{"compound": "monoclinic SrAu2TaO4", "space_group": "C2/c, No. 15", "method": "ML-hybrid DFT (HSE06)", "predicted VBM–CBM gap [eV]": 1.03}
{"compound": "triclinic C18H10Cl2N2O", "space_group": "P-1, No. 2", "method": "ML-hybrid DFT (HSE06)", "predicted VBM–CBM gap [eV]": 2.92}
{"compound": "RbPuO(AsO4)", "space_group": "C2/c", "method": "ML-hybrid DFT (HSE06)", "predicted VBM–CBM gap [eV]": 2.83}
{"compound": "monoclinic MgH2Se2O8", "space_group": "P2_1/c, No. 14", "method": "ML-hybrid DFT (HSE06)", "predicted VBM–CBM gap [eV]": 5.74}